Estimates, from a fitted model

Columns: ML-estimated band gap energy [eV]; ML-estimated bulk modulus [GPa]; ML-estimated indentation hardness [GPa]
HfAg3LiS4 2.28, 43.9, 1.58
Nb3Y4KAs4O24 3.86, 106, 6.2
Tb0.01Bi0.99VO4 2.54, 87, 4.24
Pt3TbCa4N3O16 2.18, 88, 4.32
Te2Ru3SeO10 1.87, 79, 6.6
CuKBO3 [P213] 2.23, 46.6, 5.2
KV3Te2O12 2.56, 49.1, 4.33
V0.06Bi0.94IO 1.44, 32.2, 1.54